Estimates, from a fitted model

Columns: ML-estimated volume per atom [Å³ per atom]; ML-estimated melting temperature [K]
Co2Ca3 | 28 850
RuIr6S11 | 16.4 1631
PdNaZr2Cl11 | 27 643
ZnPrB5O10 | 9.3 1364
Cs4GeAs4Se12 | 33 724
NaIH6NO4F | 11.4 441
IFe3O8 | 10.8 1432
BaGaSnH (P3m1) | 24 925
Zn2AuO | 14.4 990
Mn2BeAg2F14 (No. 12) | 13.1 582
La2Mg5 | 28 1010
Li3LuP2O8 | 10.9 1474
Cs2Te4NbAg | 40 1018
Pb2Co3S2 | 17.0 1086
Ag2ICl·H2O | 18.8 566
Zn3(YO3)2 | 13.1 2033